| formula | symmetry | case | functional | remark | acceptor ionization energy (0/-1) [eV] |
|---|---|---|---|---|---|
| CH10AlFN2O6P2 | Cmcm | Si substitutional on Al (Si_Al) | ML-r2SCAN+rVV10 with HSE06 band edges | further charges may be stable | 6.13 |
| MgGeO3 | C2/c | N substitutional on O (N_O) | ML-HSE06 | further charges may be stable | 2.14 |